ML-r2SCAN predicts that tetragonal NaSr$_9$LaAg$_2$P$_8$ (P$\bar{4}$b2) has a mean longitudinal polar phonon of 29 meV.
ML-HSE06 gives monoclinic Ti$_2$O$_2$F$_3$ (Cc) a reflectance below the gap of 0.11.
ML-r²SCAN+rVV10 and r²SCAN gives rhombohedral Ba$_4$Se$_3$S (R$\bar{3}$m) a hole polaron binding of 70 meV.
ML-r2SCAN predicts that rhombohedral Al$_3$Pd$_2$Zn$_7$ (R$\bar{3}$m) has a reflectance (450 nm) of 67 %.
ML-r2SCAN predicts that triclinic Ba$_2$Ca$_3$Al$_2$WS$_6$O$_6$ (P$\bar{1}$) has a net moment of 0.00 μB per atom.
ML-r2SCAN gives monoclinic gadolinium pyrosilicate (C2/m) an elastic constant (C33) of 223 GPa.
ML-r2SCAN predicts that Sc3RuAl2 (P4/mmm) has a lowest plasmon of 14 eV.
ML-r²SCAN+rVV10 shifted to the HSE06 gap predicts that SrCaS2 (P63/mmc) has a birefringence at long wavelengths of 0.03.
ML-r²SCAN shifted to the HSE06 gap gives monoclinic BiTeO(PO$_4$) (P2$_1$/c) an onset of direct absorption at 1 per μm of 4.7 eV.
ML-r2SCAN gives ScPd2 (C2/m) a longitudinal sound speed of 4.9 km/s.
ML-r2SCAN gives Ag3Al4 (R-3m) a unscreened plasma energy of free electrons of 7.2 eV.
ML-r2SCAN predicts that rhombohedral Ca$_4$MgZn$_3$ (R$\bar{3}$m) has a formation energy with spin-orbit coupling of -0.2 eV/atom.
ML-r²SCAN+rVV10 shifted to the HSE06 gap predicts that monoclinic C$_{10}$H$_7$Cu$_3$I$_2$N$_2$Zr (C2/m) has an efficiency of an ideal solar cell 0.5 μm thick by direct absorption of 13 %.
ML-r2SCAN predicts that rhombohedral NaLa$_6$Ge$_2$Pd$_{19}$ (R$\bar{3}$m) has a states at the Fermi level of 0.35 per eV per atom.
ML-r2SCAN predicts that hexagonal Li$_4$RhSiGe$_2$ (P$\bar{6}$m2) has a colour CIELAB (L*) of 72.
ML-r2SCAN gives rhombohedral Ba$_3$Nd$_4$O$_9$ (R3) a Young's modulus of 101 GPa.